# A fitted model's guesses for known or invented materials (not calculations)

AgMnInTe3 (Cm) was studied in ML-r2SCAN+rVV10, where its energy separation to the next conduction band of the same spin equals 0.6 eV.